crystal  symmetry  system  method  remark  result
Mg31NiO32  Pm-3m, cubic  -  ML-r2SCAN meta-GGA  -  mean linear CTE at 300 K 9.9 10⁻⁶/K
La8Ru3Rh  Cm, monoclinic  -  ML-r2SCAN meta-GGA  -  ħω_p 2.02 eV
Y2AgGa3  P3m1  -  ML-r2SCAN meta-GGA  -  predicted band gap 0.00 eV
Ag2B2SeS3  C2, monoclinic  -  ML-r2SCAN+rVV10  -  bulk elastic modulus 93 GPa
CoAs2  P21/c  P on As's site, in the growth that favours it most  ML-r2SCAN with HSE06 band edges  further charges may be stable  formation energy for EF in the middle of the band gap 0.11 eV
amorphous Si0.642C0.062N0.296:H (19 at.% H, mass density 1.886 g cm⁻³)  -  -  ML-r2SCAN+rVV10  a learned potential made the glass  ΔEf -0.25 eV atom⁻¹
TiTc2O6 (301)  P42/mnm, tetragonal  -  ML-r2SCAN meta-GGA  -  VBM depth below vacuum 5.66 eV
amorphous yttrium silicon hafnium zirconium oxynitride (Y<sub>0.35</sub>Si<sub>0.25</sub>Hf<sub>0.2</sub>Zr<sub>0.2</sub>O<sub>1.491</sub>N<sub>0.223</sub>)  -  -  ML-r2SCAN meta-GGA  a learned potential made the glass  total dielectric constant (electronic + ionic) 16.7
TiNi2Cu  Pmmn, orthorhombic  -  ML-r2SCAN+rVV10  -  E_form -0.31 eV atom⁻¹
Sr(001) deposited on Nb2C(01−11)  -  -  ML-r2SCAN+rVV10  this method failed a lab check  interface separation energy 1.53 J m⁻²
MgCdSbP2I (110)  C2/c, monoclinic  -  ML-r2SCAN+rVV10  -  VBM depth below vacuum 5.27 eV
BiCrF6  C2, monoclinic  -  ML-HSE06 hybrid DFT  -  predicted band gap 5.06 eV
amorphous Zn-Mg-Ga-W-O (cation ratio Zn:Mg:Ga:W = 64:23:7:6)  -  -  ML-r2SCAN+rVV10  a learned potential made the glass  ΔEf -1.95 eV atom⁻¹
Sm2MgTiO6  P21/c  -  ML-r2SCAN+U  -  E_form -3.61 eV atom⁻¹
sodium antimonide  P63/mmc, hexagonal  -  ML-r2SCAN+rVV10  -  bulk elastic modulus 21.8 GPa
CsSSe2  P21/c, monoclinic  -  ML-r2SCAN meta-GGA  -  rigidity modulus 5.7 GPa
Ta12C7N  P1, triclinic  -  ML-r2SCAN meta-GGA  -  E_form -0.73 eV atom⁻¹
amorphous aluminum-antimony-tellurium-selenium (14 at.% Al, 12 at.% Sb, 40 at.% Te and 34 at.% Se)  -  -  an ML model of a learned potential  -  density ρ 5.06 g/cm3
V(110) deposited on LiYF4(112)  -  -  ML-r2SCAN+rVV10  this method failed a lab check  interface separation energy 0.82 J m⁻²
SrCo4Cu2Sn5Au  P3m1  -  ML-r2SCAN meta-GGA  -  predicted band gap 0.00 eV
NaCr3Te3  P63/m  -  ML-r2SCAN meta-GGA  without LO-TO splitting  maximum zone-center phonon frequency (no LO-TO splitting) 250 cm^-1
Li2Y2MgZr3N7  R3m  -  ML-DFT-LDA  -  bulk elastic modulus 183 GPa
two-layer Ta2CSe2  -  -  ML-r2SCAN+rVV10  this method failed a lab check  separation energy per unit area 0.382 J m⁻²
Ce2CoNi3Ge4  P-4m2, tetragonal  -  ML-r2SCAN meta-GGA  -  E_form -0.66 eV atom⁻¹
two-layer RbI  -  -  ML-r2SCAN+rVV10  this method failed a lab check  separation energy per unit area 0.213 J m⁻²
AuIn2(111)–ML InSe interface  -  -  ML-r2SCAN+rVV10 with HSE06 band edges  this method failed a lab check  n-type SBH 0.20 eV
Co4Ag3BiPt2Se12  P4/mmm, tetragonal  -  ML-r2SCAN+rVV10  -  E_form -0.24 eV atom⁻¹
iridium  Fm-3m, cubic  dilute Sc solute  ML-r2SCAN meta-GGA  -  dissolution energy from the elemental solute -2.41 eV
Y3Rh4B4C3  P321  -  ML-r2SCAN meta-GGA  -  ρ(300 K) 42.9 micro-ohm cm
Ti3Ir on CdZnTe2(110)  -  -  ML-r2SCAN with HSE06 band edges  this method failed a lab check  n-type SBH 0.36 eV
crystalline Hf3VN4 on amorphous HfSiO4  -  -  ML-r2SCAN meta-GGA  a learned potential made the glass  ideal work of separation with unrelaxed surfaces 0.90 J m⁻²
ZnSnP14 (100)  Pnma, orthorhombic  -  ML-r2SCAN meta-GGA  -  VBM depth below vacuum 5.45 eV